ML estimates for possibly hypothetical materials

Task: estimate the ML-r2SCAN meta-GGA result for the MoNi3–ZnO(10-10) interface.
Answer: interfacial energy γ 1.90 J m-2

Q: What does ML-r2SCAN meta-GGA give for the Nb2AlC–H-terminated diamond(001) interface?
A: The interfacial energy γ is 2.25 J m-2.

Q: What does ML-r2SCAN meta-GGA give for the NiGe–c-BN(110) interface?
A: The interfacial energy γ is 3.90 J m-2.

Task: estimate the ML-r2SCAN meta-GGA result for the Y3Au2–AlN(10-10) interface.
Answer: interfacial energy γ 1.00 J m-2

Task: estimate the ML-r2SCAN meta-GGA result for the TiSi–F-terminated diamond(001) interface.
Answer: interfacial energy γ -2.26 J m-2

Task: estimate the ML-r2SCAN meta-GGA result for the Be4B–Si(001) interface, with B segregated at the interface.
Answer: interfacial energy γ 1.41 J m-2

Q: What does ML-r2SCAN meta-GGA give for Ni3Ge on AlAs(001)?
A: The interfacial energy γ is 1.14 J m-2.

Q: What does ML-r2SCAN meta-GGA give for the CoAs–Si(001) interface?
A: The interfacial energy γ is 0.92 J m-2.